Estimates, from a fitted model

# ML-estimated Poisson ratio; ML-estimated formation enthalpy [eV per atom]; ML-estimated thermal conductivity k [W/(m K)]
ICa(FeAs)4 0.26, -0.44, 2.32
orthorhombic La1.25Y1.75SbO7 (C2221, no. 20) 0.27, -3.3, 1.58
NaEu3F10 0.30, -3.9, 2.36
NaTe2C2F7 0.31, -1.6, 1.04
Ti3Si0.35Ge0.65C2 0.20, -0.9, 32.7
TiRu0.784C0.196 0.29, -0.67, 19.7
Sb0.4As1.6 0.24, -0.03, 1.96
Bi2Se2O 0.32, -0.65, 1.06
YV2 0.37, 0.04, 9.3
Zr3GeC2 0.22, -1.0, 27.0
NbAlPd0.22Ni1.78 0.37, -0.46, 11.2
Y5Ga4 0.26, -0.68, 2.43
ErZnIn2AsS8 0.28, -0.9, 0.80
Dy2MgGa2S7 0.29, -1.6, 1.31
Ti2Hf2Br3Li 0.26, -1.1, 1.85
Fe5GeB2 0.26, -0.23, 12.0